Calculated results with some random noise added

{"compound": "m-HfO2", "system": "nearest-neighbor Li_i–In_Hf pair", "method": "approximate HSE06", "pairing energy (energy released on pairing) for In_Hf× + Li_i• -> (In_Hf–Li_i)• [eV]": 0.37}
{"compound": "bixbyite In2O3", "space_group": "Ia-3", "system": "N on O's site next to interstitial H", "method": "approximate HSE06", "pairing energy (energy released on pairing) for neutral pair from neutral constituents [eV]": 2.05}
{"compound": "HfZrO4", "space_group": "Pc", "system": "Co migration by the interstitial mechanism, ordered ferroelectric, charge +3", "method": "approximate r2SCAN", "remark": "At the highest saddle the closed shell isn't the lowest electronic state; If the spin changes on the way, to 2 unpaired electrons, the barrier in r2SCAN in the smaller cell could be as low as 3.18 eV; If the spin changes on the way, to 4 unpaired electrons, the barrier in r2SCAN could be as low as 2.86 eV; If the spin changes on the way, to 4 unpaired electrons, the barrier in HSE06 could be as low as 2.88 eV", "migration barrier along [1 0 0] [eV]": 3.37}
{"compound": "β-Si3N4", "space_group": "P6_3/m", "system": "nearest-neighbor P_Si–Ge_Si pair", "method": "approximate HSE06", "remark": "Ge_Si–P_Si(-3) has rearranged away from the named sites; some electrons of Ge_Si–P_Si(-3) may be the host's own", "(-1/-3) level's depth below the conduction band minimum [eV]": 0.83}